Surrogate-model predictions

| compound | case | functional | remark | location of ε(0/-1) above the valence band edge [eV] |
|---|---|---|---|---|
| α-quartz SiO2 | Be at a site normally held by Si directly beside C occupying one Si site | ML-estimated HSE06 | shallow levels aren't counted | 2.31 |